B4SbP3 (Cm) by ML-HSE06 → estimated smallest valence-to-conduction band separation at the same k-point 1.56 eV
SrTeSe3 (R3c) by ML-HSE06 → estimated smallest valence-to-conduction band separation at the same k-point 1.52 eV
VOCl3 (Cmc21) by ML-r2SCAN+rVV10 → estimated smallest valence-to-conduction band separation at the same k-point 2.15 eV
CsLaGeS4 (P21/m) by ML-r2SCAN+rVV10 → estimated smallest valence-to-conduction band separation at the same k-point 2.80 eV
B26H24Cl6Ga2P2 (P-1) by ML-r2SCAN+rVV10 → estimated smallest valence-to-conduction band separation at the same k-point 4.35 eV
AcMnTlO2F4 (Cc) by ML-HSE06 → estimated smallest valence-to-conduction band separation at the same k-point 2.03 eV
KZnVF6 (Imma) by ML-r2SCAN+U → estimated smallest valence-to-conduction band separation at the same k-point 1.93 eV
Rb4Na2La3Y3Te12 (P2/m) by ML-r2SCAN+rVV10 → estimated smallest valence-to-conduction band separation at the same k-point 1.61 eV
Y7RhBr12 (R-3) by ML-HSE06 → estimated smallest valence-to-conduction band separation at the same k-point 0.50 eV
Rb4Li6Cu5I3Br12 (P2/c) by ML-r2SCAN+rVV10 → estimated smallest valence-to-conduction band separation at the same k-point 2.69 eV
InSrF3 (Cm) by ML-r2SCAN+rVV10 → estimated smallest valence-to-conduction band separation at the same k-point 2.94 eV
C5H6BrIN4 (C2/c) by ML-r2SCAN+rVV10 → estimated smallest valence-to-conduction band separation at the same k-point 3.19 eV
Rb2Sr2UO6 (C2/m) by ML-HSE06 → estimated smallest valence-to-conduction band separation at the same k-point 4.29 eV
MgBe2(VO4)2 (C2/c) by ML-HSE06 → estimated smallest valence-to-conduction band separation at the same k-point 4.78 eV
AuAc4AgO8 (Cmmm) by ML-HSE06 → estimated smallest valence-to-conduction band separation at the same k-point 2.67 eV
P6Cd7OS (P-1) by ML-HSE06 → estimated smallest valence-to-conduction band separation at the same k-point 1.12 eV